Neither calculated nor measured, every value below is a machine-learned model's estimate of what the named method would find. Some random noise has been added.

System: Pd(111) bonded to Si2N2O(110) (sinoite structure) with 0.47 ML of Cr in between (remark: this method failed its lab check); functional: estimated r2SCAN+rVV10; relaxed work of separation (cost per unit area of detaching the film, with the impurity on the more favourable face): 2.82 J/m2.
System: one Fe atom in an interstitial position at the interface between Ag and Ge(001) (remark: an idealized interface); functional: estimated r2SCAN; bulk-to-interface transfer energy (dopant energy at the best interface site minus that in the semiconductor): about -1.4 eV.
Estimated r2SCAN+rVV10 predicts the relaxed interfacial work of separation for a layer of Re(0001) on a substrate of Mo2N(001) (anti-anatase structure) with a sheet density of 7.8e14 Mg atoms per cm² sandwiched between them (remark: this method has passed no lab check, and failed one on pairs that react) to be about 2.6 J/m2.
In this work, the neutral complex binding energy for the V_Zr defect as a nearest neighbour of a single Se atom replacing O in monoclinic ZrO2 at the estimated HSE06 level is about 6.0 eV.
The estimated HSE06 value of the interstitial detachment energy (cost of moving the added interstitial far from the cluster, all species neutral) for silicon containing vanadium at an interstitial site attached to a monovacancy with four Ge substituted in its first shell is 3.0 eV.
As for a dopant-vacancy complex of composition Mg3SnV in Ge (Fd-3m), the vacancy-dopant cluster binding energy (amount by which the neutral cluster lies below all its isolated neutral parts) with estimated HSE06 comes out at 4.6 eV.
Density functional theory with estimated r2SCAN puts the dopant segregation energy (positive if the dopant prefers the semiconductor interior to every interface site) for the Ag interstitial at the Si(110) face beneath a layer of GdSi (remark: an idealized interface) at -3.1 eV.
For an extra Pd atom between lattice sites at the boundary between Si(111) and a film of Ni3Ge (remark: an idealized interface), the estimated r2SCAN segregation energy is -1.3 eV.
For the segregation energy per dopant atom for a substitutional Sb atom at the interface between amorphous SrO and SiGe(001) (remark: an idealized interface; a learned potential made the glass), the estimated r2SCAN value is about -0.3 eV.
With the estimated r2SCAN functional, the relaxed adhesion energy (work per area to split the interface, minimized over which surface keeps the impurity) for Sn(100) in contact with B-ended aluminium diboride-type ScB2(0001) across an interface containing B at 1.08 monolayer coverage (remark: not checked against measurements) works out to 0.7 J/m².
Result for a single Nb interstitial where ZrVSi meets Si(110) (remark: an idealized interface), estimated r2SCAN level, segregation energy per atom (most stable interface position minus a position inside the semiconductor): -1.9 eV.
In this work, the neutral-state binding energy for La at a site normally held by Zn and the Zn vacancy in adjacent positions in the wurtzite ZnO lattice at the estimated HSE06 level is about 3.2 eV.
Result for the complex formed when Na at an interstitial site joins a vacancy decorated with four Sb on adjacent substitutional sites in Si, estimated HSE06 level, attachment energy (one extra neutral interstitial joining a neutral cluster, positive if bound): 1.26 eV.
